Neural-network predictions for materials that may not exist.

We ran ML-HSE06 hybrid DFT on SrHgF4 (space group I41/a, tetragonal) and found that its electronic polarizability α_e is 7.2 Å³ per formula unit. We ran ML-HSE06 hybrid DFT on FeLa2S4 (space group I-42d, tetragonal) and found that its electronic polarizability α_e is 25.6 Å³ per formula unit. We ran ML-r2SCAN and r2SCAN+rVV10 on In3PS3 (space group Cm, monoclinic) and found that its electronic polarizability α_e is 28.8 Å³ per formula unit. When In3CoCu3PdF16 (space group P21/c) is calculated with ML-HSE06 hybrid DFT, the electronic polarizability α_e is 27.4 Å³ per formula unit.